These calculated values have been blurred a little, so none is exact

approximate HSE06 run on monoclinic ZrO2, Mg replacing a Zr atom next to an Y atom occupying a Zr site finished: transition level above valence band (0/-1) = 1.21 eV
approximate HSE06 run on wurtzite BeO, H_i defect and F substituting for O side by side finished: E(0/-2) − E_VBM = 8.47 eV
approximate HSE06 run on HfZrO4 (Pc), fluorine in place of one oxygen atom next to a vacancy on the oxygen site, an ordered alloy finished: transition level above valence band (+1/0) = 4.99 eV
approximate HSE06 run on α-quartz SiO2, nearest-neighbour configuration of the C_Si substitutional defect and a single Cu interstitial (remark: C_Si–Cu_i can rearrange into a lower defect) finished: +2/+1 charge-state transition energy above the VBM = 2.23 eV
approximate HSE06 run on zinc-blende ZnS, missing zinc atom beside aluminum replacing a zinc atom (remark: the host may rearrange around Al_Zn–v_Zn(+1)) finished: ε(+1/-1) − E_V = 0.26 eV
approximate HSE06 run on CaF2 (Fm-3m), F vacancy finished: transition level above valence band (+1/0) = 7.82 eV
approximate HSE06 run on polar orthorhombic HfO2, N on the O site (remark: the host may rearrange around N_O(+7); N_O(+7) may not be converged; the host may rearrange around N_O(+5); N_O(+5) may not be converged) finished: +7/+5 thermodynamic level (from VBM) = 0.25 eV
approximate HSE06 run on hexagonal La2O3, nearest-neighbour configuration of Ge substituting for La and a vacancy on the O sublattice finished: -1/-3 charge-state transition energy above the VBM = 4.57 eV
approximate HSE06 run on 2H-WS2 (P63/mmc), chlorine at a sulfur site (remark: at or just beyond a band edge in HSE06) finished: location of ε(0/-1) above the valence band edge = 1.63 eV
approximate HSE06 run on wurtzite ZnO, S_O-V_Zn complex (remark: S_O–v_Zn can rearrange into a lower defect) finished: +1/0 ionization level above the VBM = 0.85 eV
approximate HSE06 run on InGaZnO4 (P2/m), W_In substitutional defect directly beside Sn on the In sublattice, an ordered alloy finished: +3/+2 charge-state transition energy above the VBM = 2.15 eV
approximate HSE06 run on 4H-SiC (P63mc), aluminum replacing a silicon atom next to beryllium at a silicon site finished: -1/-2 thermodynamic level (from VBM) = 1.01 eV
approximate HSE06 run on wurtzite AlN, interstitial N atom and a single Zr atom replacing Al side by side finished: 0/-2 level relative to the VBM = 4.91 eV
approximate HSE06 run on α-quartz GeO2 (P3121), interstitial H atom immediately neighbouring F occupying one O site finished: transition level above valence band (+2/0) = 3.41 eV
approximate HSE06 run on h-BN (P63/mmc), N in place of one B atom next to substitutional N on the B sublattice finished: +2/+1 charge-state transition energy above the VBM = 1.44 eV
approximate HSE06 run on silicon, Au substituting for Si finished: 0/-1 ionization level above the VBM = 0.37 eV
approximate HSE06 run on wurtzite GaN, interstitial Be atom as a nearest neighbour of the Sc_Ga substitutional defect (remark: at or just beyond a band edge in HSE06) finished: transition level above valence band (+2/+1) = 3.34 eV
approximate HSE06 run on rhombohedral LaAlO3, Si on Al's site next to a vacancy of La (remark: the host may rearrange around Si_Al–v_La(+1); the host may rearrange around Si_Al–v_La(0)) finished: transition level above valence band (+1/0) = 0.7 eV
approximate HSE06 run on zircon, ZrSiO4, complex of Al on the Si sublattice and Al on the Si sublattice at nearest-neighbour separation (remark: Al_Si–Al_Si(+2) can rearrange into a lower defect; the host may rearrange around Al_Si–Al_Si(+2); the host may rearrange around Al_Si–Al_Si(+1)) finished: thermodynamic +2/+1 level above the valence band = 0.15 eV